Machine-learning estimates, not calculations

Within surrogate DFT-HSE06, As migration by the vacancy mechanism in SiC (P63mc) (4H, on Si's site, paired with a vacancy of Si, charge +2) is found to have a migration barrier of 6.62 eV.